Rough figures, taken from calculations and perturbed at random

Q: What does approximate HSE06 give for the C_O-C_O complex in β-Ga2O3?
A: The binding energy (positive if they attract) (C_O(-1) + C_O(0) → C_O–C_O(-1)) is 3.46 eV.

Task: estimate the approximate HSE06 result for In on the Hf sublattice with an interstitial Li atom as its nearest neighbour in monoclinic HfO2 (space group P21/c).
Answer: binding energy of the neutral pair 5.47 eV